iridium (100)/1L antimonene contact / ML-r2SCAN+rVV10 / unrelaxed work of adhesion: 2.55 J m-2
nickel (100)/1L platinum ditelluride contact / ML-r2SCAN+rVV10 / unrelaxed work of adhesion: 1.89 J m-2